Machine-learning estimates, not calculations

{"compound": "wurtzite gallium mononitride", "space_group": "#186", "system": "substitutional Sr on the Ga site next to H at an interstitial site (Sr_Ga–Hᵢ)", "method": "ML-HSE06", "binding energy Eb (EF at the CBM, positive if bound) [eV]": 0.72}
{"compound": "m-zirconium(IV) oxide", "system": "substitutional Hf on the Zr site next to substitutional W on the Zr site (Hf_Zr–W_Zr)", "method": "ML-estimated HSE06", "binding energy Eb (Hf_Zr[0] + W_Zr[-] ⇌ (Hf_Zr-W_Zr)[-], positive if bound) [eV]": -0.02}
{"compound": "monoclinic HfO2", "space_group": "P21/c", "system": "Li on Hf's site next to Y on Hf's site", "method": "estimated HSE06", "binding energy Eb (Li_Hf[3-] + Y_Hf[-] ⇌ (Li_Hf-Y_Hf)[4-], positive if bound) [eV]": -0.45}
{"compound": "wurtzite AlN", "space_group": "P63mc", "system": "Sn on Al's site next to interstitial Cr", "method": "estimated HSE06", "binding energy Eb (Sn_Al[+] + Crᵢ[3+] ⇌ (Sn_Al-Crᵢ)[4+], positive if bound) [eV]": -1.73}
{"compound": "c-elemental silicon", "system": "substitutional O impurity next to Na at an interstitial site (O_Si–Naᵢ)", "method": "ML-estimated HSE06", "binding energy Eb (O_Si[0] + Naᵢ[+] ⇌ (O_Si-Naᵢ)[+], positive if bound) [eV]": 0.9}
{"compound": "germanium-I", "system": "substitutional As impurity next to a substitutional Te impurity (As_Ge–Te_Ge)", "method": "surrogate HSE06", "binding energy Eb (As_Ge[+] + Te_Ge[2+] + e⁻ ⇌ (As_Ge-Te_Ge)[2+], positive if bound) [eV]": -0.25}
{"compound": "boron nitride", "space_group": "#216", "system": "substitutional Ti on the B site next to a N vacancy (Ti_B–V_N)", "method": "ML-HSE06", "binding energy Eb (Ti_B[+] + V_N[+] ⇌ (Ti_B-V_N)[2+], positive if bound) [eV]": 0.95}
{"compound": "4H-SiC", "space_group": "P63mc", "system": "Hf on Si's site next to N on C's site", "method": "estimated HSE06", "binding energy Eb (neutral defects, positive if bound) [eV]": 0.65}
{"compound": "alpha-quartz silicon(IV) oxide", "system": "substitutional Sn on the Si site next to substitutional Sn on the Si site (Sn_Si–Sn_Si)", "method": "estimated HSE06", "binding energy Eb (Sn_Si[0] + Sn_Si[0] + h⁺ ⇌ (Sn_Si-Sn_Si)[+], positive if bound) [eV]": -0.09}
{"compound": "zinc-blende indium monophosphide", "system": "substitutional Ga on the P site next to substitutional N on the P site (Ga_P–N_P)", "method": "ML-estimated HSE06", "binding energy Eb (Ga_P[2+] + N_P[0] ⇌ (Ga_P-N_P)[2+], positive if bound) [eV]": 0.46}
{"compound": "zinc-blende ZnSe", "system": "substitutional P on the Zn site next to Mn at an interstitial site (P_Zn–Mnᵢ)", "method": "ML-predicted HSE06", "binding energy Eb (P_Zn[+] + Mnᵢ[+] ⇌ (P_Zn-Mnᵢ)[2+], positive if bound) [eV]": 0.35}
{"compound": "diamond (carbon)", "system": "substitutional Al impurity next to Cl at an interstitial site (Al_C–Clᵢ)", "method": "ML-estimated HSE06", "binding energy Eb (Al_C[-] + Clᵢ[+] ⇌ (Al_C-Clᵢ)[0], positive if bound) [eV]": 2.12}
{"compound": "α-SnO", "space_group": "P4/nmm", "system": "C on O's site next to Ti on Sn's site", "method": "ML-HSE06", "binding energy Eb (C_O[4+] + Ti_Sn[0] ⇌ (C_O-Ti_Sn)[4+], positive if bound) [eV]": 0.46}
{"compound": "bixbyite yttrium sesquioxide", "system": "substitutional Ge on the Y site next to Mn at an interstitial site (Ge_Y–Mnᵢ)", "method": "surrogate HSE06", "binding energy Eb (EF at midgap, positive if bound) [eV]": 0.77}
{"compound": "zinc-blende SiGe", "system": "substitutional W on the Si site next to a Si vacancy (W_Si–V_Si), an ordered alloy", "method": "ML-estimated HSE06", "binding energy Eb (EF at midgap, positive if bound) [eV]": 1.15}
{"compound": "alpha-aluminum(III) oxide", "space_group": "#167", "system": "substitutional Sn on the Al site next to substitutional W on the Al site (Sn_Al–W_Al)", "method": "surrogate HSE06", "binding energy Eb (Sn_Al[-] + W_Al[0] ⇌ (Sn_Al-W_Al)[-], positive if bound) [eV]": 0.79}
{"compound": "wurtzite ZnO", "space_group": "P63mc", "system": "Al on Zn's site next to interstitial Mn", "method": "estimated HSE06", "binding energy Eb (Al_Zn[+] + Mnᵢ[0] ⇌ (Al_Zn-Mnᵢ)[+], positive if bound) [eV]": 0.03}
{"compound": "zircon (ZrSiO₄)", "system": "substitutional Ge on the Si site next to substitutional Mn on the Zr site (Ge_Si–Mn_Zr)", "method": "ML-HSE06", "binding energy Eb (Ge_Si[0] + Mn_Zr[-] ⇌ (Ge_Si-Mn_Zr)[-], positive if bound) [eV]": 0.13}
{"compound": "rhombohedral lanthanum aluminium oxide", "system": "substitutional C on the O site next to substitutional Fe on the Al site (C_O–Fe_Al)", "method": "ML-predicted HSE06", "binding energy Eb (C_O[-] + Fe_Al[0] ⇌ (C_O-Fe_Al)[-], positive if bound) [eV]": 0.75}
{"compound": "beta-trisilicon tetranitride", "system": "substitutional Ag on the Si site next to substitutional In on the Si site (Ag_Si–In_Si)", "method": "ML-predicted HSE06", "binding energy Eb (Ag_Si[3-] + In_Si[-] ⇌ (Ag_Si-In_Si)[4-], positive if bound) [eV]": -1.52}
{"compound": "indium gallium zinc oxide", "space_group": "#10", "system": "substitutional Sn on the Ga site next to substitutional Sr on the Ga site (Sn_Ga–Sr_Ga), an ordered alloy", "method": "estimated HSE06", "binding energy Eb (Sn_Ga[+] + Sr_Ga[-] ⇌ (Sn_Ga-Sr_Ga)[0], positive if bound) [eV]": 0.36}
{"compound": "rutile tin(IV) oxide", "system": "substitutional Ti on the Sn site next to Li at an interstitial site (Ti_Sn–Liᵢ)", "method": "ML-estimated HSE06", "binding energy Eb (neutral defects, positive if bound) [eV]": 0.2}
{"compound": "zinc-blende gallium monoarsenide", "space_group": "#216", "system": "substitutional S on the As site next to Cl at an interstitial site (S_As–Clᵢ)", "method": "ML-predicted HSE06", "binding energy Eb (S_As[+] + Clᵢ[-] ⇌ (S_As-Clᵢ)[0], positive if bound) [eV]": 0.75}
{"compound": "zinc-blende GaP", "space_group": "F-43m", "system": "Ag on Ga's site next to Ge on Ga's site", "method": "surrogate HSE06", "binding energy Eb (neutral defects, positive if bound) [eV]": 2.38}